Estimates, from a fitted model

ML-estimated band gap [eV]:
ZrK$_{2}$Mo$_{3}$O$_{12}$: 3.5
Zn$_{0.24}$Cd$_{0.76}$O (space group P6$_{3}$mc, No. 186): 2.2
TlBr$_{1.8}$Cl$_{1.2}$: 2.4
K$_{2}$Bi$_{8}$Te$_{13}$: 0.21
La8As0.3Sb1.7S15: 2.2
LiTbTe$_{2}$: 1.7
Tl$_{2}$SnPbSe$_{4}$: 1.0
Cs$_{0.85}$Rb$_{0.15}$Pb$_{2}$Br$_{5}$: 3.6